At the ML-r²SCAN+U level, Ba3 Fe3 Ge2 O14 Ta1 (space group P321, #150) (remark: without LO-TO splitting) shows a highest zone-center phonon frequency of 854 cm-1. According to ML-PBEsol, Au2 Ge4 La3 (space group C2/m, #12) has a phonon-limited resistivity at 300 K of 77 μΩ cm. According to ML-r²SCAN+rVV10 with HSE06 band edges, Pca21 Bi2MoO6(100) on I-43d Bi4Si3O12(110) has a valence offset (film less substrate) of -0.1 eV. At the ML-r²SCAN+rVV10 level, N4 Tl2 W1(101̄2) surface (space group P3̄m1, #164) shows a surface energy of 0.6 J/m2. According to ML-r²SCAN, Ni7 Sn17 Zr7 (space group I4, #79) has a bulk modulus of 107 GPa. According to ML-HSE06, Ba2 S1 Se1 (space group R3̄, #148) has an estimated band gap of 3.0 eV. According to ML-r²SCAN, B1 Ga1 Ir1(001) surface (space group Pnma, #62) has a surface energy of 1.2 J/m2. At the ML-HSE06 level, the neutral V_{O} defect in La1 O8 Sm1 Ta2 (space group P2₁, #4) (O-rich) shows a formation energy of 6.2 eV. According to ML-HSE06 + SOC, the interface of InₓGa₁₋ₓAs (x = 0.6875) with AlₓGa₁₋ₓSb (x = 0.1875) grown on InAs₀.₈₁₂₅P₀.₁₈₇₅(110) (remark: this method failed a lab check) has a hole barrier from the first layer into the second of -0.6 eV. According to ML-r²SCAN with hybrid band edges, the a-Sn₀.₉Hf₀.₁O₁.₂₂N₀.₅₂/4H-SiC interface (remark: a learned potential made the glass; this method failed a lab check) has an electron barrier of -1.4 eV. According to ML-r²SCAN, Ga10 Mg1 O20 Pt1 Sr2 (space group P2₁/m, #11) has a mean electron effective mass of 0.4 m_e. According to ML-r²SCAN+D3, GeSbTeS glass (atomic ratio Ge:Sb:Te:S = 32:18:36:14) (remark: a learned potential made the glass) has an estimated gap without tail states of 1.1 eV.